Estimated by a model fitted to DFT

Within ML-predicted r2SCAN+rVV10, Cmcm Y3Ge4(001) on Cmce Ga(001) is found to have a work of separation (WoS) of 1.6 J/m².
Within ML-predicted r2SCAN+rVV10, SrNbO3 (010) deposited on ZrSi2 (010) is found to have a work of separation (WoS) of 2.6 J/m².
TiSb2 (112) deposited on SrHg (100) was studied in ML-predicted r2SCAN+rVV10, where its work of separation (WoS) equals 1.8 J/m².
HfSiS (001) deposited on TaMoN (001) was studied in ML-predicted r2SCAN+rVV10, where its work of separation (WoS) equals 0.9 J/m².
Hf2Ge (112) deposited on BeO (0001)A was studied in ML-predicted r2SCAN+rVV10 (remark: this method failed a lab check: work of separation), where its work of separation (WoS) equals 2.4 J/m².
Zr3O (10-11) deposited on ScPt3 (100) was studied in ML-predicted r2SCAN+rVV10, where its work of separation (WoS) equals 4.8 J/m².
Within ML-predicted r2SCAN+rVV10, P6422 TaSi2(0001) on R-3m KYS2(0001) (remark: this method failed a lab check: work of separation) is found to have a work of separation (WoS) of 0.3 J/m².
NbIr (100) deposited on Y2Si2O7 (110) was studied in ML-predicted r2SCAN+rVV10 (remark: this method failed a lab check: work of separation), where its work of separation (WoS) equals 1.8 J/m².
LaCu2 (10-11) deposited on NiMnSb (100) was studied in ML-predicted r2SCAN+rVV10, where its work of separation (WoS) equals 2.6 J/m².
Within ML-predicted r2SCAN+rVV10, WB2 (0001) deposited on MgF2 (100) (remark: this method failed a lab check: work of separation) is found to have a work of separation (WoS) of 0.8 J/m².
TiSi (110) deposited on FeF2 (110) was studied in ML-predicted r2SCAN+rVV10 (remark: this method failed a lab check: work of separation), where its work of separation (WoS) equals 1.4 J/m².
Within ML-predicted r2SCAN+rVV10, LuS (100) deposited on ZrSi (111) is found to have a work of separation (WoS) of 1.5 J/m².